Predictions of a model fitted to DFT for known or invented materials.

When SnGaAgTe4 in I-4 is calculated with ML-r²SCAN and r²SCAN+rVV10, the low-frequency dielectric constant is 13.4. We ran ML-DFT-r2SCAN on C7H7CaNO6 in C2/c and found that its incompressibility is 29.7 GPa. When La2C2Te in C2/c is calculated with ML-DFT-r2SCAN, the formation energy from the elements is -0.97 eV/atom. We ran ML-DFT-r2SCAN on SnScZr2C2 in R3 and found that its incompressibility is 136 GPa.